junction between InP<sub>1−x</sub>Sb<sub>x</sub> (x = 0.25) and CdS<sub>1−x</sub>Se<sub>x</sub> (x = 0.375) grown on GaAs<sub>0.1875</sub>Sb<sub>0.8125</sub>(001)
functional: ML-HSE06+SOC
remark: this method failed a lab check
electron barrier from the first layer into the second: -0.09 eV

junction between In<sub>0.6875</sub>Al<sub>0.3125</sub>As<sub>0.625</sub>P<sub>0.375</sub> and In<sub>0.25</sub>Al<sub>0.6875</sub>Ga<sub>0.0625</sub>As<sub>0.5625</sub>Sb<sub>0.4375</sub> grown on InP(001)
functional: ML-HSE06+SOC
remark: this method failed a lab check
electron barrier from the first layer into the second: 0.57 eV

Al0.75Ga0.25As0.1875Sb0.8125/InAs0.375P0.625 on InAs(110)
functional: ML-HSE06+SOC
remark: this method failed a lab check
electron barrier from the first layer into the second: -1.16 eV

junction between Al<sub>x</sub>Ga<sub>1−x</sub>As (x = 0.1875) and GaAs grown on In<sub>0.25</sub>Al<sub>0.75</sub>As(001)
functional: ML-HSE06+SOC
remark: this method failed a lab check
electron barrier from the first layer into the second: -0.13 eV

Al0.375Ga0.625As/Zn0.8125Cd0.1875Se0.875Te0.125 on InP(001)
functional: ML-HSE06+SOC
remark: this method failed a lab check
electron barrier from the first layer into the second: -0.14 eV

junction between Al<sub>0.4375</sub>Ga<sub>0.5625</sub>As<sub>0.25</sub>Sb<sub>0.75</sub> and AlAs<sub>1−x</sub>Sb<sub>x</sub> (x = 0.6875) grown on GaSb(001)
functional: ML-HSE06+SOC
remark: this method failed a lab check
electron barrier from the first layer into the second: 0.09 eV

junction between In<sub>0.1875</sub>Ga<sub>0.8125</sub>As<sub>0.625</sub>P<sub>0.375</sub> and Zn<sub>x</sub>Mg<sub>1−x</sub>Se (x = 0.875) grown on GaAs(001)
functional: ML-HSE06+SOC
remark: this method failed a lab check
electron barrier from the first layer into the second: 0.11 eV

junction between In<sub>x</sub>Al<sub>1−x</sub>As (x = 0.375) and Al<sub>x</sub>Ga<sub>1−x</sub>Sb (x = 0.4375) grown on InP(001)
functional: ML-HSE06+SOC
remark: this method failed a lab check
electron barrier from the first layer into the second: 0.24 eV

junction between GaAs and Al<sub>0.0625</sub>Ga<sub>0.9375</sub>P<sub>0.875</sub>Sb<sub>0.125</sub> grown on GaAs(001)
functional: ML-HSE06+SOC
remark: this method failed a lab check
electron barrier from the first layer into the second: 0.12 eV

junction between Si<sub>1−x</sub>Ge<sub>x</sub> (x = 0.59375) and Zn<sub>x</sub>Cd<sub>1−x</sub>S (x = 0.125) grown on Si(001)
functional: ML-HSE06+SOC
remark: this method failed a lab check
electron barrier from the first layer into the second: -0.44 eV

junction between In<sub>x</sub>Ga<sub>1−x</sub>As (x = 0.125) and Hg<sub>0.0625</sub>Cd<sub>0.8125</sub>Mg<sub>0.125</sub>S<sub>0.8125</sub>Se<sub>0.1875</sub> grown on In<sub>0.625</sub>Al<sub>0.375</sub>As(001)
functional: ML-HSE06+SOC
remark: this method failed a lab check
electron barrier from the first layer into the second: 0.02 eV

junction between In<sub>0.3125</sub>Ga<sub>0.6875</sub>As<sub>0.5625</sub>P<sub>0.4375</sub> and GaAs<sub>1−x</sub>P<sub>x</sub> (x = 0.1875) grown on GaAs(001)
functional: ML-HSE06+SOC
remark: this method failed a lab check
electron barrier from the first layer into the second: 0.14 eV

AlAs0.5Sb0.5/Cd0.75Mg0.25Se on InAs(001)
functional: ML-HSE06+SOC
remark: this method failed a lab check
electron barrier from the first layer into the second: -0.73 eV

junction between Zn<sub>x</sub>Cd<sub>1−x</sub>Te (x = 0.1875) and MgTe grown on Zn<sub>0.0625</sub>Cd<sub>0.9375</sub>Te(001)
functional: ML-HSE06+SOC
remark: this method failed a lab check
electron barrier from the first layer into the second: 0.96 eV

junction between AlAs and In<sub>0.1875</sub>Al<sub>0.8125</sub>As<sub>0.5</sub>Sb<sub>0.5</sub> grown on In<sub>0.875</sub>Al<sub>0.125</sub>As(001)
functional: ML-HSE06+SOC
remark: this method failed a lab check
electron barrier from the first layer into the second: 0.45 eV

junction between Al<sub>x</sub>Ga<sub>1−x</sub>Sb (x = 0.3125) and In<sub>x</sub>Al<sub>1−x</sub>As (x = 0.125) grown on InAs(001)
functional: ML-HSE06+SOC
remark: this method failed a lab check
electron barrier from the first layer into the second: -0.36 eV

junction between AlAs<sub>1−x</sub>P<sub>x</sub> (x = 0.9375) and Al<sub>0.8125</sub>Ga<sub>0.1875</sub>As<sub>0.125</sub>P<sub>0.875</sub> grown on GaP(001)
functional: ML-HSE06+SOC
remark: this method failed a lab check
electron barrier from the first layer into the second: 0.12 eV

junction between Si<sub>1−x</sub>Ge<sub>x</sub> (x = 0.46875) and Si<sub>1−x</sub>Ge<sub>x</sub> (x = 0.25) grown on Si<sub>0.4375</sub>Ge<sub>0.5625</sub>(001)
functional: ML-HSE06+SOC
remark: this method failed a lab check
electron barrier from the first layer into the second: -0.21 eV

junction between GaAs and In<sub>x</sub>Al<sub>1−x</sub>P (x = 0.75) grown on GaAs(110)
functional: ML-HSE06+SOC
remark: this method failed a lab check
electron barrier from the first layer into the second: 0.17 eV

junction between AlAs<sub>1−x</sub>P<sub>x</sub> (x = 0.5625) and In<sub>0.6875</sub>Al<sub>0.0625</sub>Ga<sub>0.25</sub>P grown on GaAs(001)
functional: ML-HSE06+SOC
remark: this method failed a lab check
electron barrier from the first layer into the second: 0.16 eV

junction between Al<sub>0.8125</sub>Ga<sub>0.1875</sub>As<sub>0.6875</sub>P<sub>0.3125</sub> and Al<sub>0.5625</sub>Ga<sub>0.4375</sub>As<sub>0.3125</sub>P<sub>0.6875</sub> grown on GaSb(001)
functional: ML-HSE06+SOC
remark: this method failed a lab check
electron barrier from the first layer into the second: -0.07 eV

junction between AlAs<sub>1−x</sub>P<sub>x</sub> (x = 0.6875) and In<sub>x</sub>Ga<sub>1−x</sub>As (x = 0.25) grown on InP(001)
functional: ML-HSE06+SOC
remark: this method failed a lab check
electron barrier from the first layer into the second: -0.26 eV

GaN/In0.0625Al0.3125Ga0.625N on In0.0625Ga0.9375N(0001)
functional: ML-HSE06+SOC
remark: this method failed a lab check
electron barrier from the first layer into the second: 0.17 eV

junction between Al<sub>0.125</sub>Ga<sub>0.875</sub>As<sub>0.375</sub>Sb<sub>0.625</sub> and InAs<sub>1−x</sub>P<sub>x</sub> (x = 0.625) grown on GaAs(001)
functional: ML-HSE06+SOC
remark: this method failed a lab check
electron barrier from the first layer into the second: -0.54 eV

junction between In<sub>x</sub>Al<sub>1−x</sub>As (x = 0.4375) and In<sub>x</sub>Ga<sub>1−x</sub>P (x = 0.5) grown on InAs(001)
functional: ML-HSE06+SOC
remark: this method failed a lab check
electron barrier from the first layer into the second: -0.16 eV

junction between Al<sub>x</sub>Ga<sub>1−x</sub>Sb (x = 0.5) and CdSe grown on GaSb(001)
functional: ML-HSE06+SOC
remark: this method failed a lab check
electron barrier from the first layer into the second: -1.11 eV

junction between Zn<sub>x</sub>Cd<sub>1−x</sub>Se (x = 0.3125) and Cd<sub>x</sub>Mg<sub>1−x</sub>S (x = 0.25) grown on Zn<sub>0.5625</sub>Cd<sub>0.4375</sub>Se(001)
functional: ML-HSE06+SOC
remark: this method failed a lab check
electron barrier from the first layer into the second: 0.86 eV

MgS0.1875Se0.8125/InP0.875Sb0.125 on In0.5Al0.5As(001)
functional: ML-HSE06+SOC
remark: this method failed a lab check
electron barrier from the first layer into the second: -0.85 eV

junction between In<sub>0.3125</sub>Ga<sub>0.6875</sub>As<sub>0.3125</sub>Sb<sub>0.6875</sub> and AlAs<sub>1−x</sub>P<sub>x</sub> (x = 0.3125) grown on GaAs(001)
functional: ML-HSE06+SOC
remark: this method failed a lab check
electron barrier from the first layer into the second: -0.01 eV

junction between In<sub>x</sub>Ga<sub>1−x</sub>As (x = 0.75) and In<sub>x</sub>Ga<sub>1−x</sub>P (x = 0.375) grown on In<sub>0.625</sub>Al<sub>0.375</sub>As(001)
functional: ML-HSE06+SOC
remark: this method failed a lab check
electron barrier from the first layer into the second: 0.61 eV

junction between CdSe and Hg<sub>0.625</sub>Mg<sub>0.375</sub>Se<sub>0.5</sub>Te<sub>0.5</sub> grown on Zn<sub>0.75</sub>Mg<sub>0.25</sub>Te(110)
functional: ML-HSE06+SOC
remark: this method failed a lab check
electron barrier from the first layer into the second: -0.03 eV

junction between In<sub>0.4375</sub>Al<sub>0.5625</sub>P<sub>0.625</sub>Sb<sub>0.375</sub> and GaAs<sub>1−x</sub>Sb<sub>x</sub> (x = 0.6875) grown on InP(110)
functional: ML-HSE06+SOC
remark: this method failed a lab check
electron barrier from the first layer into the second: -0.23 eV